Estimates, from a fitted model

# ML-estimated total thermal conductivity [W/(cm K)]; ML-estimated formation enthalpy [eV per atom]; ML-estimated Debye temperature θ_D [K]
Fm-3m Sm3NbO7 = 0.0097 -3.6 430
LiV3S4 = 0.0359 -1.2 420
KCl0.27F0.73 = 0.0403 -2.7 290
CrBiSe3 = 0.0100 -0.52 210
BaNiC2O6 = 0.0273 -2.0 390
HgSe0.61S0.39 = 0.0076 -0.23 150
Ca2.98Al2Fe0.02Si3H0.28O12 = 0.061 -3.4 820
Sr(Rh3S4)2 = 0.0269 -0.74 330